Estimated by a model fitted to DFT

SrVO3(110) (cubic perovskite structure)–Ir(111) interface by ML-estimated r2SCAN+rVV10 (remark: this method has passed no lab check, and failed one on pairs that react) → W_sep 1.33 J/m²
P4/mmm TaRu(111) on I41/amd HfSiO4(110) by ML-estimated r2SCAN+rVV10 (remark: this method failed a lab check: work of separation) → W_sep 1.54 J/m²
body-centered cubic V(100)/FeSi-type PdGa(100) by ML-estimated r2SCAN+rVV10 → W_sep 3.51 J/m²
hexagonal YB2(10-11)/orthorhombic V2C(111) by ML-estimated r2SCAN+rVV10 → W_sep 3.67 J/m²
Fm-3m Li2S(110) on R-3 CaSnO3(10-14) by ML-estimated r2SCAN+rVV10 → W_sep 1.37 J/m²
Fd-3m SrPd2(110) on Fm-3m Mg2Sn(110) by ML-estimated r2SCAN+rVV10 (remark: this method failed a lab check: work of separation) → W_sep 2.15 J/m²
NaCl-type ThP(100)/tetragonal Pt2Si(101) by ML-estimated r2SCAN+rVV10 → W_sep 2.33 J/m²
hexagonal Zn(0001)/cubic Ir(110) by ML-estimated r2SCAN+rVV10 → W_sep 4.12 J/m²
trigonal Zr5Te6(11-20)/tetragonal YB4(100) by ML-estimated r2SCAN+rVV10 → W_sep 1.9 J/m²
monoclinic Hf2Te(001)/cubic PbSe(111) by ML-estimated r2SCAN+rVV10 (remark: this method failed a lab check: work of separation) → W_sep 0.82 J/m²
rhombohedral BiFeO3(11-20)/tetragonal AlGaAs2(112) [zincblende (110)] by ML-estimated r2SCAN+rVV10 → W_sep 1.74 J/m²
orthorhombic WP2(021)/rhombohedral HgIn(10-14) by ML-estimated r2SCAN+rVV10 → W_sep 1.36 J/m²